Neural-network predictions for known or invented materials:

Crystal	Method	Remark	Mass density [g/cm^3]
glassy GeSiTe (atomic ratio Ge:Si:Te = 14:52:34)	ML-r2SCAN+rVV10	a learned potential made the glass	4.11